Surrogate-model predictions

3C-SiC, migration of the Hf interstitial, q = +2
functional: ML-r2SCAN meta-GGA
migration barrier: 1.92 eV

monoclinic HfO₂, Be in an interstitial position adjacent to N on the O site (Beᵢ–N_O)
functional: estimated HSE06 hybrid DFT
binding energy (positive if they attract) (N_O(+3) + Be_i(+2) → N_O–Be_i(+5)): -1.01 eV